Learned estimates of DFT results

ML-r²SCAN run on VPd₃/InAlAs₂ (001) contact finished: specific interface energy γi = 0.23 J/m^2
ML-r²SCAN run on Na₂HAsO₃ in #14 finished: modulus of rigidity (G) = 19.5 GPa
ML-r²SCAN+rVV10 run on C₁₀H₁₁NaI₄O₃S in #2 finished: predicted band gap = 2.13 eV
ML-r²SCAN+rVV10 run on SrO (100)/MoGe₂ (001) interface (remark: this method failed a lab check) finished: ideal work of separation (W_sep) = 1.20 J/m^2
ML-r²SCAN+rVV10 run on ThNi₂ (0001)/HfS₂ (0001) interface (remark: this method failed a lab check) finished: ideal work of separation (W_sep) = 1.65 J/m^2
ML-GGA-PBEsol run on Mg-Ti-Rh-Ag compound Mg₂TiRh₂Ag in #123 finished: B0 = 114 GPa
ML-HSE run on Ba₄PbCeO₈ (barium lead cerium oxide) in #10 finished: predicted band gap = 3.27 eV
ML-r²SCAN run on Ca-Ga-Al compound CaGa₂Al in #164, (10-12) slab finished: work function = 3.63 eV
ML-r²SCAN+rVV10 with HSE06 band edges run on I-43d Bi4Si3O12(110) on Cmc21 Sr2Nb2O7(010) finished: valence-band offset (Bi₄Si₃O₁₂ minus Sr₂Nb₂O₇) = 0.64 eV
ML-HSE run on Y₃SbP₂ in #71 finished: predicted band gap = 0.00 eV
ML-RPBE run on Sc2Ag8Zn in C2/m, (111) surface finished: energy of adsorption of COOH (GGA-RPBE) = -1.14 eV
ML-r²SCAN+rVV10 run on K₃Ta₇O₁₉ (potassium tantalum oxide) in #176 finished: conduction-band effective mass = 1.16 m₀
ML-r²SCAN+rVV10 run on CaS2 in P21, (101) surface, from the bulk band edges finished: ionization potential (IP) = 4.87 eV
ML-r²SCAN+rVV10 run on P-6m2 WC(10-11) on C2/m As2Te3(001) (remark: this method failed a lab check) finished: ideal work of separation (W_sep) = 2.43 J/m^2
ML-r²SCAN run on Sm₂In₂Bi₂O₉ (samarium indium bismuth oxide) in #35 finished: heat of formation = -2.28 eV/atom
ML-r²SCAN+U run on SrNd₂Mn₂O₇ (strontium neodymium manganese oxide) in #139, Sr–Nd antisite pair, charge: 0 finished: swap energy ΔE_swap for two nearby atoms = 0.47 eV
ML-r²SCAN+U run on Co₂AsO₇P in #8 finished: modulus of rigidity (G) = 49 GPa
ML-r²SCAN run on Cu-Ni-Ir-Ru compound CuNiIr₃Ru₃ in #166, (0001) slab finished: surface energy = 1.86 J/m^2
ML-r²SCAN with HSE06 band edges run on SiO₂ (silica) in #19, F(O) (remark: further charges may be stable) finished: (0/-) defect level above the top of the valence band = 5.29 eV
ML-r²SCAN run on ScMn2Co3 in P4/mmm, (110) surface finished: surface energy = 2.08 J/m^2
ML-r²SCAN run on Ni-Ag-Al compound NiAg₅Al₂ in #123 finished: Drude plasma frequency calculated with r2SCAN = 6.97 eV
ML-r²SCAN run on La-Y-In-Rh compound La₂Y₂In₅Rh₈ in #166 finished: predicted band gap = 0.00 eV
ML-r²SCAN run on a-Hf₃₀.₈Mg₅.₉O₅₅.₁N₈.₂ (remark: a learned potential made the glass) finished: static relative permittivity = 19.8
ML-HSE06+SOC run on Al₀.₅Ga₀.₅As₀.₁₂₅P₀.₈₇₅–Ga₀.₇₅In₀.₂₅P heterointerface, pseudomorphic on Si₀.₇₅Ge₀.₂₅(001) (remark: this method failed a lab check) finished: valence-band offset (Al₀.₅Ga₀.₅As₀.₁₂₅P₀.₈₇₅ minus In₀.₂₅Ga₀.₇₅P) = -0.24 eV